Estimates, from a fitted model

For each compound: ML-estimated elastic constant C12 [gigapascals]; ML-estimated linear expansion coefficient [10⁻⁶ K⁻¹]; ML-estimated volume modulus [GPa]; ML-estimated thermal conductivity [W m⁻¹ K⁻¹]; ML-estimated Debye temperature [K]
KCl0.4Br0.6 | 7.0 39 17 3.02 190
Ba2SnF6 | 29.1 21 42 1.15 246
ErVGe4 | 53 13 110 5.9 348
Al0.784Cl0.016Co6.32W0.88 | 168 11 210 20.1 455
MoTiV | 137 8.0 180 23.8 375
Pd0.12Ir0.88 | 238 7.0 320 113 380
Si0.9Ge0.1O2 | 13.0 12 45 4.06 551
La8Y2O15 | 94 10 120 3.39 375
Mo3As16 | 53 11 90 4.16 342
AsAu2 | 104 16 110 22.5 166
Mo0.91Fe0.09 | 156 6.9 260 35.3 440
Hf0.74Y0.26O1.909 | 113 7.7 180 2.51 469
AgBSe2 | 61 9 69 1.03 213
Sn3W | 72 11 100 6.5 235
GdSi2 | 58 13 90 24.0 336
CdCl | 19.8 40 23 1.27 160
Fe0.37Ni3.63 | 137 12 190 95 455
Ru2Rh | 197 7.2 290 91 506
Sm4Al6S15 | 44.7 11 71 1.50 351
HfAl12 | 47.6 17 80 35.7 421
Cs3LuV2O8 | 30.7 19 45 1.51 262
Rb3BeCd3F11 | 37.3 16 55 1.36 285
Ti3Zn (P63/mmc) | 72 11 110 10.6 425
LuCo2B2C (I4/mmm) | 156 7.8 210 24.5 425
RhNi2B2C | 197 9 230 17.9 481
Mn2Bi0.1Sb0.9 | 30.7 27 55 3.71 224
Ba5Al2Si4 | 17.5 14 37 1.22 229
MnCu2Si | 112 16 130 26.9 339
Fe0.9Y0.1O | 118 11 160 3.38 457
RbCuF3 | 32.5 20 49 2.03 303
Mo0.2Si0.8 | 82 8 170 22.9 714
Y0.62Zr0.38 | 37.7 9 52 7.0 238